Output of a DFT surrogate for real and hypothetical materials (not first-principles results)

Q: What does ML-DFT-r2SCAN give for LaPd₅ on Ga₂AsSb (110)?
A: The interface energy is -0.4 J/m².

Task: estimate the ML-DFT-r2SCAN result for FeB₄ on AlN (0001).
Answer: interface energy 2.3 J/m²

Q: What does ML-DFT-r2SCAN give for PdZn on GaSb(110)?
A: The interface energy is 0.7 J/m².

Q: What does ML-DFT-r2SCAN give for NbGe₂ on ZnO (0001̄)?
A: The interface energy is 1.1 J/m².

Q: What does ML-DFT-r2SCAN give for ZrCu₅ on Ga₂AsP (001)?
A: The interface energy is 0.5 J/m².

Q: What does ML-DFT-r2SCAN give for ScAs on AlP (001)?
A: The interface energy is 0.9 J/m².

Q: What does ML-DFT-r2SCAN give for ScAg₄ on Ge (111)?
A: The interface energy is 0.3 J/m².

Task: estimate the ML-DFT-r2SCAN result for Y5Sn3 on Ge(001).
Answer: interface energy -0.5 J/m²

Task: estimate the ML-DFT-r2SCAN result for Fe3Ga on AlP(001).
Answer: interface energy 2.1 J/m²

Task: estimate the ML-DFT-r2SCAN result for Tb on GaAs (100).
Answer: interface energy -3.7 J/m²

Task: estimate the ML-DFT-r2SCAN result for PdCu₃ on InAlP₂ (110).
Answer: interface energy 0.6 J/m²

Q: What does ML-DFT-r2SCAN give for NbAl₃ on GaSb (100)?
A: The interface energy is 1.4 J/m².

Q: What does ML-DFT-r2SCAN give for TaN on Ga2AsSb(001)?
A: The interface energy is -0.4 J/m².

Task: estimate the ML-DFT-r2SCAN result for RhGe on β-Ga2O3(100).
Answer: interface energy 1.8 J/m²

Q: What does ML-DFT-r2SCAN give for LaPt₅ on ZnO (101̄0)?
A: The interface energy is 0.3 J/m².

Q: What does ML-DFT-r2SCAN give for NbPt₂ on AlN (0001)?
A: The interface energy is 2.4 J/m².

Q: What does ML-DFT-r2SCAN give for Co₂Si on GaN (101̄0)?
A: The interface energy is 2.2 J/m².

Q: What does ML-DFT-r2SCAN give for VSb₂ on AlGaSb₂ (001)?
A: The interface energy is 0.8 J/m².

Q: What does ML-DFT-r2SCAN give for TaC on AlAs (001)?
A: The interface energy is 1.5 J/m².

Q: What does ML-DFT-r2SCAN give for TaNi₃ on c-BN (110)?
A: The interface energy is 3.9 J/m².

Task: estimate the ML-DFT-r2SCAN result for Er₃Si₅ on InAlAs₂ (110).
Answer: interface energy 0.0 J/m²

Q: What does ML-DFT-r2SCAN give for TiNi₃ on GaAs (110)?
A: The interface energy is 1.1 J/m².

Q: What does ML-DFT-r2SCAN give for Gd on BeTe (110)?
A: The interface energy is -2.0 J/m².

Task: estimate the ML-DFT-r2SCAN result for PdCoO2 on GaN(000-1).
Answer: interface energy -1.7 J/m²